Estimates for ideal, clean interfaces

orthorhombic molybdenum trioxide (100) with a hexagonal Ta2GaC(0001) overlayer | estimated r²SCAN+rVV10 (remark: this method failed a lab check: work of separation) | interfacial work of separation 3.44 J/m2